Crystal & Method & Remark & Result \\
\hline
Pt3Co on amorphous HfSiO4 & ML-DFT (r2SCAN) & a learned potential made the glass & work of separation W$_{sep}$ without relaxation 0.86 J m⁻² \\
Fm$\bar{3}$m Au(110) on top of R$\bar{3}$m KDyS$_{2}$(10$\bar{1}$4) & ML-r2SCAN+rVV10 & this method failed a lab check & work of interfacial separation 1.07 J m⁻² \\